Read every value below as a machine-learned estimate of what the stated method would give, not as a calculation or measurement. Some random noise has been added.

We report the ML-HSE06 neutral-pair binding energy (positive when the pair is more stable than its separate neutral parts) for the nearest-neighbour pair of interstitial Na and interstitial F in bulk 2H-WS2 as about 1.49 eV.
The value we adopt for the ML-r2SCAN bulk-to-interface segregation energy of interstitial Zn at the interface of Si(110) with an overlayer of Mg (remark: an idealized interface) is -2.1 eV.
For a system consisting of an extra Ta atom between lattice sites placed at the FeB4-on-Si(110) interface (remark: an idealized interface), the ML-r2SCAN segregation energy (best interface site versus semiconductor bulk, negative values favour pile-up) is -2.64 eV.
Question: For the Nb interstitial directly beside substitutional Se on the O site in SiO2, what is the binding energy (cost of moving the two defects far apart, all species neutral) in ML-HSE06? Answer: about 0.28 eV.
For Os(0001) in contact with PbF2(110) (fluorite structure) across an interface containing C at a dose of 5.1e14 cm^-2 (remark: this method failed a lab check: a work of adhesion's change between two substrates), the interfacial work of separation at the ML-r2SCAN+rVV10 level of theory is 0.7 J/m².
Checked the ML-HSE06 pairwise binding energy for the nearest-neighbour pair of substitutional Sb on the Ge site and Zn substituting for Ge in SiGe, ordered as zinc blende (the real alloy is random) (remark: all defects neutral) and got about 1.4 eV.
At the ML-r2SCAN level, the segregation energy (minimum dopant energy over interface sites minus its energy within the semiconductor) for Sn on a host lattice site at the Ge(111) face beneath a layer of PtGe2 (CaCl2 type) (remark: an idealized interface) is -0.7 eV.
System: the Pt interstitial at an interface site in the CoSi2/Ge(001) stack (remark: an idealized interface); functional: ML-r2SCAN; minimum segregation energy (interface minus semiconductor interior, at the most favourable site): -2.3 eV.
Method: ML-r2SCAN+rVV10; property: separation energy per unit area (after relaxation, impurity kept on the side that minimizes the energy); structure: Sn(100) in contact with ZrSiO4(100) (zircon structure) across an interface containing 3.8 atoms/nm² of S (remark: this method failed a lab check: a work of adhesion's change between two substrates); value: 0.5 J/m².
The ML-r2SCAN dopant segregation energy (positive if the dopant prefers the semiconductor interior to every interface site) for substitutional Sn on the Ge site at the Ge(110) face beneath a layer of Ti5Si3 (Mn5Si3 type) (remark: an idealized interface) is -0.14 eV.
Density functional theory with ML-r2SCAN puts the bulk-to-interface segregation energy for the amorphous Ti0.8B0.2O1.63N0.18/SiGe(001) heterointerface hosting one Nb atom in an interstitial position (remark: an idealized interface; a learned potential made the glass) at about -1.5 eV.
We report the ML-HSE06 pair binding energy (neutral charge states, negative if unbound) for substitutional Bi on the O site adjacent to the Ni interstitial in monoclinic ZrO2 as 2.33 eV.
Within ML-r2SCAN, the dopant segregation energy (positive if the dopant prefers the semiconductor interior to every interface site) for one N atom in an interstitial position at the junction of Ir2Si (Co2Si type) and SiGe(001) (remark: an idealized interface) comes to about -1.87 eV.
If you need the neutral-pair binding energy for the first-neighbour pair formed by interstitial vanadium and Te substituting for As in BAs, ML-HSE06 gives about 0.4 eV.
The best-site segregation energy obtained with ML-r2SCAN for S substituting for Si at the plane of contact between TiOs and Si(111) (remark: an idealized interface) is about -1.4 eV.
Q: What is the ML-r2SCAN minimum segregation energy (interface minus semiconductor interior, at the most favourable site) for a substitutional B atom at the interface of Si(001) with an overlayer of Zn (hcp) (remark: an idealized interface)? A: about -0.61 eV.
For reference, the ML-r2SCAN interfacial segregation energy for the Mo_i defect at the plane of contact between Ni2Ga3 and Si(001) (remark: an idealized interface) is -2.65 eV.
For the interfacial dopant segregation energy for the Mg-on-Si substitution sitting between the Ta2Si (CuAl2 type) film and the Si(001) surface (remark: an idealized interface), the ML-r2SCAN value is -2.3 eV.
